Calculated results with some random noise added

Calculations on the nearest-neighbour configuration of the C_O substitutional defect and substitutional Sr on the Hf site in ferroelectric orthorhombic HfO2 with approximate HSE06 yield a -2/-3 thermodynamic level (from VBM) of 4.01 eV.
With approximate HSE06, we obtain for carbon replacing a nitrogen atom paired with a missing aluminum atom in wurtzite AlN (remark: C_N–v_Al(+3) can rearrange into a lower defect; C_N–v_Al(+3) may not be converged; C_N–v_Al can rearrange into a lower defect; v_Al can rearrange into a lower defect) an association energy for C_N(+1) + v_Al(+1) + h⁺ → C_N–v_Al(+3) of 6.89 eV.
Calculations on Ge on the Zr sublattice paired with C occupying one O site at nearest-neighbour distance in monoclinic ZrO2 [P21/c] with approximate HSE06 (remark: some electrons of C_O–Ge_Zr(-4) may be the host's own) yield a CBM-referenced depth of ε(-2/-4) of 0.35 eV.
With approximate HSE06, we obtain for the N_O-Si_Ge complex in rutile GeO2 [P42/mnm] (remark: N_O–Si_Ge(+5) may not be converged; N_O(+5) can rearrange into a lower defect; N_O(+5) may not be converged; the host may rearrange around N_O(+5)) a binding energy for N_O(+5) + Si_Ge(0) → N_O–Si_Ge(+5) of 2.12 eV.
Calculations on Pd(i)^0 in WS2 [P63/mmc] (bulk 2H) with approximate r2SCAN yield a migration energy (within the (0 0 1) plane) of 0.27 eV.
With approximate HSE06, we obtain for the nearest-neighbour configuration of an empty Ge lattice site and Ga occupying one Ge site in diamond-cubic Ge [Fd-3m] a pair binding energy at total charge -2 of 0.65 eV.
Calculations on one Ge atom in place of a host Ga atom directly beside the Fe_Ga substitutional defect in wurtzite GaN with approximate HSE06 yield an energy gain upon Fe_Ga(0) + Ge_Ga(+1) → Fe_Ga–Ge_Ga(+1) of 0.1 eV.
Calculations on the La_Zr-La_Zr pair in Hf0.5Zr0.5O2 in hafnia's polar orthorhombic form, with Hf and Zr in alternate (001) planes with approximate HSE06 (remark: La_Zr–La_Zr(0) has rearranged away from the named sites; the host may rearrange around La_Zr–La_Zr(0)) yield a binding energy (positive if they attract) (between neutral defects) of 0.44 eV.
With approximate HSE06, we obtain for Be on the B site next to a missing N atom in h-BN [P63/mmc] a pair binding energy at total charge -1 of 1.82 eV.
With approximate r2SCAN, we obtain for Sb migration by the interstitial mechanism in HfSiO4 [I41/amd] (zircon-type, charge -1) a migration enthalpy (along [0 0 1]) of 0.81 eV.
With approximate HSE06, we obtain for substitutional Te on the As sublattice next to a Zn_Ga substitution in zinc-blende GaAs a binding energy (positive if they attract) (between neutral defects) of 2.39 eV.
With approximate HSE06, we obtain for a complex of Cu in place of one Zn atom and an extra, interstitial Li atom in wurtzite ZnO [P63mc] a transition level above valence band (+1/0) of 1.79 eV.
Calculations on mobile interstitial Br [+1] in SiGe, ordered as zinc blende (the real alloy is random) with approximate HSE06 (remark: At the highest saddle the closed shell isn't the lowest electronic state) yield an activation energy for migration (in all three dimensions) of 1.67 eV.
With approximate HSE06, we obtain for a single P atom replacing C as a nearest neighbour of the C interstitial in diamond (C) (remark: P_C–C_i(+1) is lower with its parts further apart; the host may rearrange around P_C–C_i(-1)) an energy of the +1/-1 transition above the valence band top of 2.9 eV.
With approximate HSE06, we obtain for O at an interstitial site and N occupying one Si site side by side in silicon a binding energy of the complex formed via N_Si(-1) + O_i(0) → N_Si–O_i(-1) of 0.96 eV.
Calculations on Mn in interstitial configuration, q = +2 in rhombohedral YOF (unpaired electrons: 5) with approximate r2SCAN (remark: In r2SCAN the search met a form with two or more host atoms on other elements' sites, 2.6 eV under the path's top) yield an energy barrier for diffusion (excluding formation) (within the (0 0 1) plane) of 2.78 eV.